Estimated by a model fitted to DFT

| Crystal | Method | Remark | W_sep [J m-2] |
|---|---|---|---|
| Co(0001) bonded to Si-terminated Ti₃SiC₂(0001) (312 MAX type) | ML-predicted r2SCAN+rVV10 | this method has passed no lab check, and failed one on pairs that react | 4.44 |
| film of L12 ScRh₃(111) on orthorhombic P(010) | ML-predicted r2SCAN+rVV10 | this method failed a lab check: work of separation | 2.71 |
| film of fluorite-type PtIn₂(111) on rhombohedral NiCl₂(0001) | ML-predicted r2SCAN+rVV10 | this method failed a lab check: work of separation | 0.31 |
| film of hexagonal WC(112̄0) on rhombohedral B(011̄2) | ML-predicted r2SCAN+rVV10 | this method failed a lab check: work of separation | 4.45 |
| film of monoclinic Nb₂Se(001) on monoclinic Ta₆S(001) | ML-predicted r2SCAN+rVV10 | - | 2.76 |
| film of cubic HfC(100) on α-Li₂O(111) | ML-predicted r2SCAN+rVV10 | this method failed a lab check: work of separation | 0.64 |
| film of body-centered cubic Ta(110) on cubic TbHg(100) | ML-predicted r2SCAN+rVV10 | - | 3.1 |
| Pm-3m FeNi3(111) on P63/mmc WSe2(0001) | ML-predicted r2SCAN+rVV10 | this method failed a lab check: work of separation | 1.11 |
| film of B1 MgO(100) on orthorhombic K₂PtS₂(011) | ML-predicted r2SCAN+rVV10 | - | 0.4 |
| film of orthorhombic In₄Se₃(100) on cubic CaS(100) | ML-predicted r2SCAN+rVV10 | - | 0.73 |
| film of half-Heusler TaRuSb(110) on cubic Bi₂Sn₂O₇(110) | ML-predicted r2SCAN+rVV10 | - | 1.87 |
| film of orthorhombic WTe₂(001) on hexagonal ZnO(101̄0) | ML-predicted r2SCAN+rVV10 | this method failed a lab check: work of separation | 0.45 |
| P4/mmm BaNb7O9(001) on Fd-3m MgCu2(110) | ML-predicted r2SCAN+rVV10 | - | 1.49 |
| P4/mmm TiAlN2(110) [rock salt (100)] on Pmmn CuTe(001) | ML-predicted r2SCAN+rVV10 | - | 0.69 |
| film of P-Ti₃AlC(100) on rhombohedral KDyS₂(0001) | ML-predicted r2SCAN+rVV10 | this method failed a lab check: work of separation | 0.31 |
| Pm-3m ScAl3(110) on R-3m TlBiS2(10-14) | ML-predicted r2SCAN+rVV10 | this method failed a lab check: work of separation | 1.67 |